Within ML-DFT (r2SCAN), BaSrNb4In4Pd4 (R-3m) is found to have a percentage of solar radiation absorbed by an opaque slab of 45.9 %. ZnB3N3Te (P-3) was studied in ML-DFT (r2SCAN), where its hole eff. mass (ab plane) equals 0.48 m_0. Within ML-DFT (r2SCAN), Ag10MnPdP4O16 (#1) is found to have an E(lowest non-FM order) − E(FM) of 0 meV per magnetic atom. InV6Ge (#200) was studied in ML-DFT (r2SCAN), where its VLT (10 nm film) equals 16.5 %. Within ML-DFT (r2SCAN), Sr3K2GeAs4 (#21) is found to have an Eg (r2SCAN, no SOC) of 0.50 eV. SmCoGe2Ru (Pm) was studied in ML-DFT (r2SCAN), where its C13 equals 89 GPa. Ba3BeO5 (#4) was studied in ML-r2SCAN with spin–orbit coupling, where its spin-orbit-induced spin splitting in the conduction band equals 0.2 meV. CaMg3Br8 (R-3m) was studied in ML-r2SCAN+rVV10 shifted to the HSE06 gap, where its threshold energy for direct absorption of 10 per micrometer equals 6.38 eV. Within ML-r2SCAN+rVV10 and r2SCAN, BAl2Sb3 (#9) is found to have a largest squared electromechanical coupling coefficient for thickness vibration of 0.21 %. Ba5Ag2N4 (P3121) was studied in ML-r2SCAN with spin–orbit coupling, where its VB spin-splitting coefficient α equals 0.1334 eV Å. Within ML-r2SCAN with spin–orbit coupling, Zn4CaSr4Ba3P8 (#1) is found to have a r2SCAN Eg w/ SOC of 0.87 eV. Within ML-DFT (r2SCAN), ScTa3Mn8 (Cm) is found to have an average sound velocity of 3.53 km/s.